Machine-learning estimates, not calculations

| formula | symmetry | case | method | remark | result |
|---|---|---|---|---|---|
| 3C-SiC | F-43m | nearest-neighbor pair of a S_Si substitution and a N_C substitution | estimated HSE06 | - | binding energy evaluated at the valence band's top -1.69 eV |
| polar orthorhombic HfO2 | Pca21 | substitutional Se on the O site and the Ti-on-Hf substitution side by side | ML-estimated HSE06 | shallow levels aren't counted | 0/-1 thermodynamic level below the CBM 2.21 eV |